Neural-network predictions for known or invented materials (not first-principles results).

ML-DFT (r2SCAN) run on tetragonal Pd12Sn3Ge (P4/mmm) finished: R(550 nm) = 67.3 %